Output of a DFT surrogate for materials that may not exist:

a-Si-Al-O-N (cation ratio Si:Al = 69:31, N/(N+O) = 0.33)
functional: ML-r2SCAN+rVV10
remark: a learned potential made the glass
formation energy relative to the pure elements: -2.32 eV atom⁻¹

amorphous zirconium barium oxide (Ba/(Zr+Ba) = 0.12)
functional: ML-r2SCAN+rVV10
remark: a learned potential made the glass
formation energy relative to the pure elements: -3.63 eV atom⁻¹

Fe–Ti–Cr–B metallic glass (69 at.% Fe, 8 at.% Ti, 6 at.% Cr and 17 at.% B)
functional: ML-r2SCAN
remark: a learned potential made the glass
formation energy relative to the pure elements: 0.05 eV atom⁻¹

amorphous Sb81Zr19 oxide
functional: ML-r2SCAN+rVV10
remark: a learned potential made the glass
formation energy relative to the pure elements: -1.82 eV atom⁻¹

a-Zn-Si-O-N (cation ratio Zn:Si = 54:46, N/(N+O) = 0.37)
functional: ML-r2SCAN+rVV10
remark: a learned potential made the glass
formation energy relative to the pure elements: -1.71 eV atom⁻¹

a-Sb–Te–Se (26 at.% Sb, 43 at.% Te and 31 at.% Se)
functional: ML-r2SCAN+rVV10
remark: a learned potential made the glass
formation energy relative to the pure elements: -0.03 eV atom⁻¹

amorphous lanthanum hafnium zirconium oxide (Hf/(La+Hf+Zr) = 0.14, Zr/(La+Hf+Zr) = 0.07)
functional: ML-r2SCAN+rVV10
remark: a learned potential made the glass
formation energy relative to the pure elements: -3.71 eV atom⁻¹

a-GeLuHfOx (Ge:Lu:Hf = 53:31:16)
functional: ML-r2SCAN+rVV10
remark: a learned potential made the glass
formation energy relative to the pure elements: -2.62 eV atom⁻¹

amorphous Sc38Zr30Mo20La12 oxide
functional: ML-r2SCAN+rVV10
remark: a learned potential made the glass
formation energy relative to the pure elements: -3.39 eV atom⁻¹

amorphous Si70P21Y9 oxide
functional: ML-r2SCAN+rVV10
remark: a learned potential made the glass
formation energy relative to the pure elements: -2.89 eV atom⁻¹

a-Ge–As–Te (14 at.% Ge, 59 at.% As and 27 at.% Te)
functional: ML-r2SCAN+rVV10
remark: a learned potential made the glass
formation energy relative to the pure elements: 0.11 eV atom⁻¹

a-BBaBiHfOx (B:Ba:Bi:Hf = 35:28:25:12)
functional: ML-r2SCAN+rVV10
remark: a learned potential made the glass
formation energy relative to the pure elements: -2.59 eV atom⁻¹

amorphous Ti63La27Nb10 oxide
functional: ML-r2SCAN+rVV10
remark: a learned potential made the glass
formation energy relative to the pure elements: -3.44 eV atom⁻¹

amorphous tellurium aluminum oxide (Al/(Te+Al) = 0.19)
functional: ML-r2SCAN+rVV10
remark: a learned potential made the glass
formation energy relative to the pure elements: -1.42 eV atom⁻¹

Fe–W–B metallic glass (89 at.% Fe, 3 at.% W and 8 at.% B)
functional: ML-r2SCAN
remark: a learned potential made the glass
formation energy relative to the pure elements: 0.13 eV atom⁻¹

amorphous Mg68Co32 oxynitride with 7% N
functional: ML-r2SCAN+rVV10
remark: a learned potential made the glass
formation energy relative to the pure elements: -2.35 eV atom⁻¹